| crystal | symmetry | functional | vibrational Helmholtz free energy at 50 K [meV per atom] |
|---|---|---|---|
| Ca₅Zn₂As₆ | Cmc2₁, no. 36 | ML-r2SCAN+rVV10 | 28.0 |
| CaMgNiF6 | P-31c | ML-r2SCAN+U | 53.5 |
| cavoite (CaV₃O₇) | - | ML-r2SCAN+U | 74.5 |
| ZnSbO3F | Pm | ML-r2SCAN+rVV10 | 65.2 |
| Na₂HfSnO₄ | P2/m, no. 10 | ML-r2SCAN+U | 50.3 |
| SrGd2Se4 | I-42d | ML-r2SCAN+rVV10 | 22.0 |
| Ge₂(TaO₄)Cl | P2₁/m, no. 11 | ML-r2SCAN+U | 56.9 |
| BaP₃O₈ | P3₂21, no. 154 | ML-r2SCAN+U | 94.3 |